The ML-estimated bulk modulus K of RuClO is roughly 44 GPa.

Input parameters for K$_{0.97}$Na$_{1.03}$MgC$_{2}$O$_{6}$: ML-estimated volume modulus = 54 GPa

Here, tetragonal Nb$_{0.92}$Ta$_{0.08}$H$_{1.96}$ [I4/mmm] has an ML-estimated bulk modulus K of 167 GPa.

Exercise 4. Use the fact that the ML-estimated bulk modulus B of As$_{4}$S$_{6}$NBrCl$_{4}$ is 12.1 GPa.